Neural-network predictions (not calculations):

ML-DFT (r2SCAN) run on Hf4Mn3ZnS4 in R-3, No. 148 finished: rigidity modulus = 63 GPa
ML-r2SCAN+rVV10 run on Ca4AsBr5 in Cmmm, (010) surface finished: E_vac − E_VBM = 4.61 eV
ML-DFT (r2SCAN) run on ScTiTaO6 in P42nm, (110) surface, from the bulk band edges finished: E_vac − E_VBM = 7.55 eV
ML-DD-r2SCANH run on MgZn4O5 in Cmm2, No. 35 finished: estimated electronic band gap = 3.98 eV